Estimates, from a fitted model

# ML-estimated highest optical phonon frequency [THz]; ML-estimated shear modulus [GPa]; ML-estimated melting point [K]; ML-estimated Debye temperature [kelvins]; ML-estimated volume per atom [Å³/atom]
DyZn3As3: 7.14 40.4 1400 291 21.1
Sr3BaH3Br5: 22.2 17.5 1100 211 25.3
ZrSPb: 8.89 40.7 1500 237 21.7
LuKAs2O7: 29.7 30.1 1500 330 15.15
Pb0.85Sn0.15S: 4.71 27.1 1100 202 25.9
Ca2Co0.8Mn0.2O6W (P21/c): 24.8 70 1900 458 11.71
Co0.15Al0.85F2.62O0.49H0.49: 50.0 43.0 850 528 10.46
CaMg0.58Fe0.42SiO4: 29.8 42.0 1700 523 12.38